Surrogate-model predictions

ML-r²SCAN+rVV10 predicts that YGe₃(001) [Cmcm] grown on BaB₂O₄(112̄0) [R3c] (remark: this method failed a lab check: work of separation) has a work of separation W_sep of 0.94 J/m².
ML-r²SCAN+rVV10 predicts that RbDyO₂(0001) [R3̄m] grown on Rb₂SnCl₆(111) [Fm3̄m] has a work of separation W_sep of 0.31 J/m².